Estimated by a model fitted to DFT

Q: What does ML-predicted HSE06 give for Hf on Ga's site next to Sb on Ga's site in β-Ga2O3 (remark: shallow levels aren't counted)?
A: The +3/+1 charge-state transition energy above the VBM is 2.97 eV.